Machine-learning estimates, not calculations

| Crystal | Functional | Remark | Result |
|---|---|---|---|
| Cmcm SrSn(001) on C2/c GdNbO4(110) | surrogate r²SCAN+rVV10 | this method failed a lab check: work of separation | work of separation per unit area 1.37 J m-2 |
| fluorite-type NiSi$_{2}$(111) grown on cubic PbSe(111) | surrogate r²SCAN+rVV10 | this method failed a lab check: work of separation | work of separation per unit area 0.57 J m-2 |
| trigonal Ce$_{2}$N$_{2}$Se(01-11) grown on trigonal La$_{2}$O$_{2}$S(01-11) | surrogate r²SCAN+rVV10 | - | work of separation per unit area 1.63 J m-2 |
| P63mc ZnO(0001)A on P-3m1 AgScSe2(10-10) | surrogate r²SCAN+rVV10 | - | work of separation per unit area 1.22 J m-2 |
| bcc Li(100) grown on cubic Ca$_{3}$SnO(100) | surrogate r²SCAN+rVV10 | this method failed a lab check: work of separation | work of separation per unit area 0.89 J m-2 |
| Pm-3m ScAl3(111) on P-6m2 MoC(10-10) | surrogate r²SCAN+rVV10 | - | work of separation per unit area 3.69 J m-2 |
| Pbcn W2C(010) on Ima2 Ca2Al2O5(010) | surrogate r²SCAN+rVV10 | this method failed a lab check: work of separation | work of separation per unit area 2.41 J m-2 |
| orthorhombic V$_{3}$B$_{4}$(001) grown on hexagonal WB$_{2}$(10-12) | surrogate r²SCAN+rVV10 | - | work of separation per unit area 4.88 J m-2 |
| Fe(110) on top of VB(101) (CrB structure) | surrogate r²SCAN+rVV10 | this method has passed no lab check, and failed one on pairs that react | interface separation energy 4.9 J m-2 |
| Co(0001) on top of TaB(111) (CrB structure) | surrogate r²SCAN+rVV10 | this method has passed no lab check, and failed one on pairs that react | interface separation energy 4.55 J m-2 |
| hexagonal SrAg$_{5}$(0001) grown on tetragonal Rb$_{2}$HgO$_{2}$(001) | surrogate r²SCAN+rVV10 | this method failed a lab check: work of separation | work of separation per unit area 0.32 J m-2 |
| Immm Ti3B4(001) on P213 FeSi(110) | surrogate r²SCAN+rVV10 | this method failed a lab check: work of separation | work of separation per unit area 4.02 J m-2 |
| RuAl(110) on top of GeO$_{2}$(100) (rutile structure) | surrogate r²SCAN+rVV10 | this method failed a lab check: a work of adhesion's change between two substrates | interface separation energy 1.86 J m-2 |
| P213 RhSi(110) on Fm-3m LaTe(100) | surrogate r²SCAN+rVV10 | - | work of separation per unit area 1.85 J m-2 |
| Sr(111) on top of WB(110) (α-MoB structure) | surrogate r²SCAN+rVV10 | this method has passed no lab check, and failed one on pairs that react | interface separation energy 2.1 J m-2 |
| rhombohedral MgAl$_{2}$Se$_{4}$(0001) grown on rhombohedral InSe(0001) | surrogate r²SCAN+rVV10 | - | work of separation per unit area 0.25 J m-2 |
| perovskite LaLuO$_{3}$(100) grown on cubic Na$_{2}$Se(110) | surrogate r²SCAN+rVV10 | - | work of separation per unit area 0.83 J m-2 |
| Pm-3m Ca3SnO(110) on P3121 GeO2(10-11) | surrogate r²SCAN+rVV10 | - | work of separation per unit area 2.57 J m-2 |
| rhombohedral Ni$_{3}$S$_{2}$(10-11) grown on rock-salt ThP(100) | surrogate r²SCAN+rVV10 | - | work of separation per unit area 2.25 J m-2 |
| Im-3m Nb(110) on P63mc CdSe(11-20) | surrogate r²SCAN+rVV10 | this method failed a lab check: work of separation | work of separation per unit area 2.1 J m-2 |
| hexagonal PdTe(10-10) grown on hexagonal Zr(10-11) | surrogate r²SCAN+rVV10 | - | work of separation per unit area 3.25 J m-2 |
| C2/m Pt3Si(11-1) on Pm-3m BaSnO3(100) | surrogate r²SCAN+rVV10 | this method failed a lab check: work of separation | work of separation per unit area 2.03 J m-2 |
| monoclinic ZrTe$_{3}$(10-1) grown on hexagonal Ru(0001) | surrogate r²SCAN+rVV10 | - | work of separation per unit area 2.25 J m-2 |
| hexagonal Na$_{3}$Sb(0001) grown on hexagonal GaN(10-10) | surrogate r²SCAN+rVV10 | - | work of separation per unit area 0.91 J m-2 |
| orthorhombic Ba$_{2}$ZnAs$_{2}$(010) grown on cubic PbS(100) | surrogate r²SCAN+rVV10 | - | work of separation per unit area 0.66 J m-2 |
| Hf(0001) on top of BiOCl(001) (matlockite structure) | surrogate r²SCAN+rVV10 | this method failed a lab check: a work of adhesion's change between two substrates | interface separation energy 1.76 J m-2 |
| orthorhombic ZrPtGe(101) grown on hexagonal Ti$_{2}$InN(0001) | surrogate r²SCAN+rVV10 | - | work of separation per unit area 4.41 J m-2 |
| CoPt(001) [P4/mmm] on a K2PtCl4(001) [P4/mmm] substrate | surrogate r²SCAN+rVV10 | this method failed a lab check: work of separation | work of separation per unit area 0.16 J m-2 |
| tetragonal Sn(101) grown on orthorhombic Zr$_{3}$AlN(001) | surrogate r²SCAN+rVV10 | - | work of separation per unit area 2.44 J m-2 |
| P41212 SiO2(100) on P63/mmc MoS2(0001) | surrogate r²SCAN+rVV10 | - | work of separation per unit area 0.67 J m-2 |
| Cr(110) on top of Y-terminated YB$_{2}$(0001) (aluminium diboride structure) | surrogate r²SCAN+rVV10 | this method has passed no lab check, and failed one on pairs that react | interface separation energy 3.05 J m-2 |
| marcasite-type CuSe$_{2}$(101) grown on hexagonal Ru(10-10) | surrogate r²SCAN+rVV10 | - | work of separation per unit area 3.18 J m-2 |